Surrogate-model predictions

According to ML-predicted r²SCAN+rVV10, cubic ZrC(100) on top of hexagonal C(0001) has an ideal work of separation (W_sep) of 0.42 J/m^2. At the ML-predicted r²SCAN+rVV10 level, cubic YPt3(100) on top of orthorhombic PtSi(100) shows an ideal work of separation (W_sep) of 4.14 J/m^2.